Task: estimate the ML-r²SCAN+rVV10 result for amorphous Ge59Sb12Se29 (remark: a learned potential made the glass).
Answer: mass density (ρ) 5.13 g/cm3

Q: What does ML-r²SCAN with HSE06 band edges give for the MoB/4H-SiC(000-1) interface (remark: this method failed a lab check)?
A: The n-type SBH is 1.24 eV.

Task: estimate the ML-r²SCAN+rVV10 with HSE06 band edges result for 1L-PtSe2 in contact with Zr(10-10) (remark: this method failed a lab check).
Answer: n-type SBH 1.66 eV

Task: estimate the ML-DFT (r2SCAN) result for Au8Co2P (C2/m).
Answer: G 23.9 GPa

Q: What does ML-HSE06 + spin-orbit coupling give for the AlAs1−xSbx (x = 0.875)–Al0.1875Ga0.8125As0.6875Sb0.3125 heterointerface, coherently strained to (110)-oriented InAs (remark: this method failed a lab check)?
A: The conduction band discontinuity ΔEc (positive if higher in Al0.1875Ga0.8125As0.6875Sb0.3125) is -0.98 eV.

Task: estimate the ML-DFT (r2SCAN) result for the (111) surface of Ga16La16SbAs31 (Fmm2).
Answer: surface formation energy 0.75 J m⁻²

Q: What does ML-r²SCAN+D3 give for amorphous Se18S82 (remark: a learned potential made the glass)?
A: The predicted band gap excluding tail states is 2.36 eV.

Task: estimate the ML-r²SCAN+rVV10 with HSE06 band edges result for Cd on the S site in cadmium thioaluminate (CdAl2S4) (Imma) (remark: further charges may be stable).
Answer: acceptor ionization energy (0/-) 2.31 eV